Estimated by a model fitted to DFT

Pm-3m Sc3InN(110) on P213 PdGa(110); ML-predicted r2SCAN+rVV10; work of separation 3.03 J/m²
film of Pd(110) [Fm-3m] on NaInS2(10-14) [R-3m]; ML-predicted r2SCAN+rVV10 (remark: this method failed a lab check: work of separation); work of separation 1.71 J/m²
P63/mmc V2AlC(0001) on P-31m SrSb2O6(10-11); ML-predicted r2SCAN+rVV10 (remark: this method failed a lab check: work of separation); work of separation 3.39 J/m²
film of YGe3(001) [Cmcm] on Nb(110) [Im-3m]; ML-predicted r2SCAN+rVV10; work of separation 3.06 J/m²